Estimates for ideal, clean interfaces

Mo3Ga(111) (Pm-3n) with an YbHg(100) (Pm-3m) overlayer / ML-r²SCAN+rVV10 / separation work 2.87 J m-2
P21/c TaON(100) on Pnna GeAsSe(001) / ML-r²SCAN+rVV10 / separation work 0.33 J m-2